Machine-learning estimates, not calculations

ML-HSE06 gives the B-on-Si substitution adjacent to a single Mg atom replacing Si in 3C-SiC [F-43m] (remark: shallow levels aren't counted) a transition level below conduction band (+1/0) of 2.1 eV.

estimated HSE06 predicts that the F interstitial directly beside the Li_i defect in diamond-cubic Ge [Fd-3m] has a fixed-charge binding energy (q = 0) of 0.55 eV.

ML-HSE06 gives the Hf_W-Re_W pair in 2H-WSe2 (remark: shallow levels aren't counted) a position of the 0/-1 level above the VBM of 0.2 eV.

ML-estimated r2SCAN predicts that mobile interstitial Ag in the -1 charge state in C (diamond-cubic) has a long-range migration barrier of 2.37 eV.